Surrogate-model predictions

When P42/mmc PtS (101)/F-43m BAs (110) is calculated with surrogate r2SCAN+rVV10, the interface separation energy is 1.58 J m⁻².
When Fm-3m BaF2(110) on F-43m DyNiSb(100) is calculated with surrogate r2SCAN+rVV10, the interface separation energy is 0.89 J m⁻².
We ran surrogate r2SCAN+rVV10 on I41md TaP (001)/Pm-3m LaPd3 (100) and found that its interface separation energy is 4.44 J m⁻².
We ran surrogate r2SCAN+rVV10 on Tl (0001) bonded to PtCoO2 (01−12) (delafossite structure) (remark: this method has passed no lab check, and failed one on pairs that react) and found that its work of interfacial separation per unit area is 1.31 J m⁻².
When P63/mmc Co (10-11)/Fm-3m CoSi2 (111) is calculated with surrogate r2SCAN+rVV10, the interface separation energy is 3.92 J m⁻².
When Pnma YAlO3 (001)/P21/m ZrSe3 (001) is calculated with surrogate r2SCAN+rVV10, the interface separation energy is 0.44 J m⁻².
We ran surrogate r2SCAN+rVV10 on K (110) bonded to Sr-terminated SrHfO3 (010) (orthorhombic perovskite structure) (remark: this method failed a lab check: a work of adhesion's change between two substrates) and found that its work of interfacial separation per unit area is 0.36 J m⁻².
We ran surrogate r2SCAN+rVV10 on F-43m GaSb (110)/Ima2 Sr2In2O5 (100) and found that its interface separation energy is 1.81 J m⁻².
We ran surrogate r2SCAN+rVV10 on R-3m SrSn2As2 (0001)/P3121 GeO2 (10-10) (remark: this method failed a lab check: work of separation) and found that its interface separation energy is 1.36 J m⁻².
When Pmn21 Cu2MgSiSe4(010) on P-3m1 Nd2O3(0001) is calculated with surrogate r2SCAN+rVV10, the interface separation energy is 0.72 J m⁻².
When Pm-3m ThRh3(100) on Fm-3m Li3Sb(100) is calculated with surrogate r2SCAN+rVV10 (remark: this method failed a lab check: work of separation), the interface separation energy is 2.67 J m⁻².
We ran surrogate r2SCAN+rVV10 on P42/mnm MoO2 (100)/Cm AlGa3N4 (010) [wurtzite (11-20)] (remark: this method failed a lab check: work of separation) and found that its interface separation energy is 1.1 J m⁻².
When Pm-3m CsPbBr3 (100)/P4/nmm BaHfN2 (001) is calculated with surrogate r2SCAN+rVV10, the interface separation energy is 0.79 J m⁻².
We ran surrogate r2SCAN+rVV10 on Pnma SrNbO3 (101)/Fm-3m Ir (100) and found that its interface separation energy is 3.22 J m⁻².
When P63/mmc PtSb (10-11)/P63/mmc ScTe (10-10) is calculated with surrogate r2SCAN+rVV10, the interface separation energy is 1.14 J m⁻².
We ran surrogate r2SCAN+rVV10 on P4/nmm Ta2Se (001)/Fm-3m Xe (100) (remark: this method failed a lab check: work of separation) and found that its interface separation energy is 0.17 J m⁻².
We ran surrogate r2SCAN+rVV10 on Fm-3m CoSi2 (110)/Fd-3m ZrW2 (110) and found that its interface separation energy is 5.12 J m⁻².
When Cmcm YGe (001)/P6/mmm YSi2 (11-20) is calculated with surrogate r2SCAN+rVV10, the interface separation energy is 1.45 J m⁻².
When Fd-3m Si (111)/R-3 SbI3 (0001) is calculated with surrogate r2SCAN+rVV10, the interface separation energy is 0.99 J m⁻².
We ran surrogate r2SCAN+rVV10 on I-42m Zr3GeO8(001) on I-42d SiO2(001) and found that its interface separation energy is 2.81 J m⁻².
When I4/mcm Hf2Si(101) on Pnma NiGe(101) is calculated with surrogate r2SCAN+rVV10, the interface separation energy is 3.79 J m⁻².
We ran surrogate r2SCAN+rVV10 on R-3m Ba3As2O8 (0001)/P-3m1 MgBr2 (0001) and found that its interface separation energy is 0.22 J m⁻².
We ran surrogate r2SCAN+rVV10 on P6/mmm NdGa2 (0001)/Fm-3m Ba2MgWO6 (111) (remark: this method failed a lab check: work of separation) and found that its interface separation energy is 1.9 J m⁻².
We ran surrogate r2SCAN+rVV10 on Pm-3m Sc3InN (111)/Fm-3m PaN (111) and found that its interface separation energy is 3.64 J m⁻².
We ran surrogate r2SCAN+rVV10 on P6/mmm TaB2 (10-12)/Pm-3m RbHgF3 (100) (remark: this method failed a lab check: work of separation) and found that its interface separation energy is 3.27 J m⁻².
We ran surrogate r2SCAN+rVV10 on Pnma PdSi (101)/P21/c SrBiO3 (010) (remark: this method failed a lab check: work of separation) and found that its interface separation energy is 2.1 J m⁻².
We ran surrogate r2SCAN+rVV10 on R-3m Pt2Te3 (0001)/Cmcm HfTe5 (010) and found that its interface separation energy is 0.26 J m⁻².
When P-3m1 Ni2In3 (10-10)/Pm-3m PrCd (100) is calculated with surrogate r2SCAN+rVV10, the interface separation energy is 2.62 J m⁻².
When R-3m Cs2O (10-14)/C2/m BiS2 (10-1) is calculated with surrogate r2SCAN+rVV10, the interface separation energy is 0.99 J m⁻².
When P4/mmm FePt (001)/P4/mmm K2PtCl4 (111) is calculated with surrogate r2SCAN+rVV10 (remark: this method failed a lab check: work of separation), the interface separation energy is 1.55 J m⁻².
When Pmc21 InGaN2 (100) [wurtzite (11-20)]/Im-3 IrP3 (100) is calculated with surrogate r2SCAN+rVV10, the interface separation energy is 2.03 J m⁻².
We ran surrogate r2SCAN+rVV10 on Pm-3m NdCd (110)/Fm-3m PbTe (110) (remark: this method failed a lab check: work of separation) and found that its interface separation energy is 1.24 J m⁻².